Output of a DFT surrogate

* interface between Pt(001) and KBr(001): ML-r²SCAN+rVV10 (remark: this method failed a lab check) work of separation 0.63 J m-2
* interface between Ni(001) and BaO-terminated BaTiO3(001): ML-r²SCAN+rVV10 (remark: this method failed a lab check) work of separation 0.91 J m-2
* interface between Ag(001) and Si-terminated Mo5Si3(110): ML-r²SCAN+rVV10 (remark: this method failed a lab check) work of separation 2.07 J m-2
* interface between CoAl(110) and ThO2(110): ML-r²SCAN+rVV10 (remark: this method failed a lab check) work of separation 1.10 J m-2